Rough figures, taken from calculations and perturbed at random.

Approximate r2SCAN puts the migration barrier (within the (0 0 1) plane) for Pt migration by the interstitial mechanism in BeO (P63mc, wurtzite, charge 0) at about 1.33 eV.
Density functional theory with approximate r²SCAN+rVV10 with HSE06 band edges puts the electron barrier from the lower sheet into the upper for the 2D heterostructure PtTeSe/Cu$_2$WS$_4$ at -0.6 eV.
Estimated electron barrier from the lower sheet into the upper for the 2D heterostructure ZrSeS/MoS$_2$ (approximate r²SCAN+rVV10 with HSE06 band edges): about -0.48 eV.
The entry for a N-for-O substitution (N$_\text{O}$) in c-In$_2$O$_3$ (remark: N_O(+5) may not be converged) records the approximate HSE06 transition level below conduction band (+5/+4) as about 2.63 eV.
With the approximate HSE06 functional, the binding energy (positive if they attract) (Fermi level at the conduction band's bottom) for a Hf-for-La substitution next to H at an interstitial site (Hf$_\text{La}$–H$_\text{i}$) in hexagonal La$_2$O$_3$ (remark: a level of Hf_La–H_i(-2) may be missing) works out to about 0.2 eV.
For Cd on Ga's site next to a vacancy of Ga in zinc-blende GaP (F-43m) (remark: Cd_Ga–v_Ga(0) can rearrange into a lower defect; the host may rearrange around Cd_Ga–v_Ga(0); Cd_Ga–v_Ga can rearrange into a lower defect; v_Ga can rearrange into a lower defect), the approximate HSE06 binding energy (positive if they attract) (between neutral defects) is 2.21 eV.
Going by approximate r2SCAN, the transition level above valence band (0/-2) for Hf on Si's site next to S on O's site in α-quartz SiO2 (P3221) (remark: some electrons of Hf_Si–S_O(-2) may be the host's own; the host may rearrange around Hf_Si–S_O(-2)) should be 6.38 eV.
The approximate HSE06+SOC number for the electron barrier from the first layer into the second of an InAs/Al$_{0.875}$Ga$_{0.125}$As$_{0.0625}$Sb$_{0.9375}$ heterostructure (substrate: GaSb(001)) is 1.49 eV.
Result for a Ti-for-Zr substitution next to F at an interstitial site (Ti$_\text{Zr}$–F$_\text{i}$) in monoclinic O$_2$Zr (P2$_1$/c) (remark: Ti_Zr–F_i(+1) can rearrange into a lower defect; Ti_Zr–F_i(+1) is lower with its parts further apart; the host may rearrange around Ti_Zr–F_i(+1); a lower state of Ti_Zr–F_i(+1) may be missing; Ti_Zr–F_i can rearrange into a lower defect; the host may rearrange around Ti_Zr(+2); F_i(+1) can rearrange into a lower defect; F_i can rearrange into a lower defect), approximate HSE06 level, binding energy (positive if they attract) (Fermi level at the host's own trapped hole's level): about -0.1 eV.
Q: What is the approximate r2SCAN metastable transition level above valence band (0/-1) for a Sn-for-Hf substitution next to a W-for-Hf substitution (Sn$_\text{Hf}$–W$_\text{Hf}$) in m-HfO$_2$? A: about 4.0 eV.
The approximate r2SCAN value of the lowest energy found relative to the nearest pair (charge -2, 3.86 Å apart) for a Ca-for-Al substitution next to a N-for-O substitution (Ca$_\text{Al}$–N$_\text{O}$) in corundum (Al$_2$O$_3$) is about -0.69 eV.
Turning to the TiSe$_2$–single-layer SnSe interface, the approximate r²SCAN+rVV10 unrelaxed work of separation amounts to 0.31 J/m².
